Estimates for ideal, clean interfaces

compound  method  remark  interfacial work of separation [J/m²]
PdCoO₂(011̄5) with a HfN(100) overlayer  surrogate r2SCAN+rVV10  -  3.16
Ca(110) with a ZrPtGe(100) overlayer  surrogate r2SCAN+rVV10  -  2.51
Pt₂Si₃(101̄0) with an YbIn(100) overlayer  surrogate r2SCAN+rVV10  -  2.51
La(001) on ScPO4(100) (zircon structure)  surrogate r2SCAN+rVV10  this method failed a lab check: a work of adhesion's change between two substrates  0.99
Co(0001)/TaN-terminated Ta₂N(101̄1) interface  surrogate r2SCAN+rVV10  this method has passed no lab check, and failed one on pairs that react  3.18
TiRu(110) with a 1T'-MoTe₂(001) overlayer  surrogate r2SCAN+rVV10  -  1.89
TiC(100) with an YSi(001) overlayer  surrogate r2SCAN+rVV10  -  1.94
cubic C(110) with a BaBiO₃(101̄) overlayer  surrogate r2SCAN+rVV10  -  2.26
ZnSe(110) with an InN(112̄0) overlayer  surrogate r2SCAN+rVV10  -  0.73
Pm-3m Pd3Sn(111) on P63/mmc AlTi4N3(0001)  surrogate r2SCAN+rVV10  -  4.28
ferroelectric orthorhombic HfO₂(100) with a Fe₂B(101) overlayer  surrogate r2SCAN+rVV10  this method failed a lab check: work of separation  1.47
KCl(100) with a TaSb₂(201̄) overlayer  surrogate r2SCAN+rVV10  this method failed a lab check: work of separation  0.22
Al(001)/YVO₄(100) interface  surrogate r2SCAN+rVV10  this method failed a lab check: a work of adhesion's change between two substrates  0.78
Pm-3m Cu3Au(110) on P42/mnm SnO2(100)  surrogate r2SCAN+rVV10  this method failed a lab check: work of separation  1.34
CoGa(110) with a Tc(101̄0) overlayer  surrogate r2SCAN+rVV10  -  3.98
Pm-3m YPd3(111) on C2/m CuAl(001)  surrogate r2SCAN+rVV10  -  3.08
Pd(111) on NiSi(210) (MnP structure)  surrogate r2SCAN+rVV10  this method has passed no lab check, and failed one on pairs that react  3.92
FeAs₂(010) with a HfB₂(0001) overlayer  surrogate r2SCAN+rVV10  this method failed a lab check: work of separation  3.29
La₂Pd₂O₅(110) with a CdAs₂(110) overlayer  surrogate r2SCAN+rVV10  -  0.99
I-42d CuBSe2(101) on Pmn21 Cu2CdGeS4(010)  surrogate r2SCAN+rVV10  -  0.46
Pm-3m LaPd3(111) on C2/m Ga4GeO8(20-1)  surrogate r2SCAN+rVV10  this method failed a lab check: work of separation  1
Re(0001)/B₂O₃(011̄1) interface  surrogate r2SCAN+rVV10  this method failed a lab check: a work of adhesion's change between two substrates  0.59
cubic CdS(100) with a Ba₂CaWO₆(001) overlayer  surrogate r2SCAN+rVV10  -  1.18
TaSb₂(201̄) with a CoPt(101) overlayer  surrogate r2SCAN+rVV10  -  2.42